Predictions of a model fitted to DFT for possibly hypothetical materials.

Formula; Symmetry; Method; Resistivity times mean free path along worst axis [×10⁻¹⁶ Ω m²]
Al1 C1 Ta2; No. 147; ML-r2SCAN; 44
Ag1 Co2 Mg2 Sc5; No. 127; ML-r2SCAN; 31
Ca5 Ga4 Y1; No. 123; ML-r2SCAN; 23
F1 Mn1 V1; No. 31; ML-r2SCAN; 169